# Output of a DFT surrogate for possibly hypothetical materials

Crystal; Symmetry; Case; Method; Ionization potential [eV]
BaCu₃NbO₅; #17; (110) face, from the bulk band edges; ML-DFT-r2SCAN; 4.1